Surrogate-model predictions

Crystal; Theory; Remark; Ideal work of separation [J/m2]
I4/mmm ZrAl3(101)/Pm-3m RuAl(110) interface; estimated r²SCAN+rVV10; -; 3.8
Pm-3m YZn(100)/I4mm Pb2ZrTiO6(110) [perovskite (100)] interface; estimated r²SCAN+rVV10; this method failed a lab check: work of separation; 2.3
P4_2/mnm Ti2N(111)/P2_1/m TiS3(10-1) interface; estimated r²SCAN+rVV10; this method failed a lab check: work of separation; 4.2
C2/m Sr2Ru3O10(10-1)/Pa-3 PtP2(100) interface; estimated r²SCAN+rVV10; this method failed a lab check: work of separation; 2.7